- Tm2Zr5TeWC7 in P1: ML-r2SCAN transverse contraction ratio 0.217
- AsLa₆P₂Sb₃ in C2/m: ML-r²SCAN+rVV10 transverse contraction ratio 0.253
- AgCaSbTe₃ in P2₁/m: ML-r²SCAN+rVV10 transverse contraction ratio 0.308
- AlHf₆Zn in P4/mmm: ML-r2SCAN transverse contraction ratio 0.259
- C₄Ta₂TiV in P2/m: ML-r2SCAN transverse contraction ratio 0.201
- Mg₂Y in P4/mmm: ML-r2SCAN transverse contraction ratio 0.251
- Al₃Ta₃V₂ in P6₃/mcm: ML-r2SCAN transverse contraction ratio 0.258
- C₂₆H₂₀Si₄O₁₈La₂ in P1̄: ML-r²SCAN+rVV10 transverse contraction ratio 0.327
- Ba₂NNbO₃ in Pnma: ML-r2SCAN transverse contraction ratio 0.303
- HfZrTi2Sb2 in I4mm: ML-r2SCAN transverse contraction ratio 0.325
- Ca₂F₉YZn in Im3̄m: ML-r2SCAN transverse contraction ratio 0.331
- SrRh2CuGa2 in Amm2: ML-r2SCAN transverse contraction ratio 0.285
- La₄SbSiTe₂ in P2/m: ML-r²SCAN+rVV10 transverse contraction ratio 0.261
- La3Cd3HfTe8 in R-3m: ML-r²SCAN+rVV10 transverse contraction ratio 0.313
- AsBaO₃ in P1: ML-r2SCAN transverse contraction ratio 0.319
- Fe₄Sn₆Y in I4̄2m: ML-r2SCAN transverse contraction ratio 0.239